Machine-learning estimates, not calculations

I4/mcm Mo5Ge3(100) on Pnma NiSi(001)
functional: ML-estimated r2SCAN+rVV10
work of separation (WoS): 2.95 J m⁻²

Pnnm OsSb2(010) on C2/m HgCdO2(010)
functional: ML-estimated r2SCAN+rVV10
work of separation (WoS): 0.81 J m⁻²

K(110) on TiSi2(111) (C54 structure)
functional: ML-estimated r2SCAN+rVV10
remark: this method has passed no lab check, and failed one on pairs that react
interfacial cleavage energy: 1.02 J m⁻²

P4/nmm LaCuOS(102) on P4/nmm AgLaOS(102)
functional: ML-estimated r2SCAN+rVV10
work of separation (WoS): 1.68 J m⁻²

Fm-3m BaO(100) on I4/mmm Ca2ZnN2(001)
functional: ML-estimated r2SCAN+rVV10
work of separation (WoS): 0.67 J m⁻²

Ni(111) on LaAlO3(10−10) (rhombohedral perovskite structure)
functional: ML-estimated r2SCAN+rVV10
remark: this method failed a lab check: a work of adhesion's change between two substrates
interfacial cleavage energy: 1.34 J m⁻²

film of hexagonal MnBi(101̄0) on hexagonal Pd₂Si(112̄1)
functional: ML-estimated r2SCAN+rVV10
work of separation (WoS): 1.68 J m⁻²

film of monoclinic Nb₆C₅(110) on tetragonal TiH₂(101)
functional: ML-estimated r2SCAN+rVV10
work of separation (WoS): 2.7 J m⁻²

film of cubic Ni₃Ge(100) on orthorhombic BaBr₂(100)
functional: ML-estimated r2SCAN+rVV10
remark: this method failed a lab check: work of separation
work of separation (WoS): 1.04 J m⁻²

Cd(0001)/TiC(001) (rock salt type)
functional: ML-estimated r2SCAN+rVV10
remark: this method has passed no lab check, and failed one on pairs that react
interfacial cleavage energy: 1.27 J m⁻²

film of hexagonal Ni₃N(101̄1) on tetragonal TaO₂(110)
functional: ML-estimated r2SCAN+rVV10
work of separation (WoS): 2.38 J m⁻²

Mg(0001)/WC-terminated W₂C(110) (ζ-Fe2N type)
functional: ML-estimated r2SCAN+rVV10
remark: this method has passed no lab check, and failed one on pairs that react
interfacial cleavage energy: 2.83 J m⁻²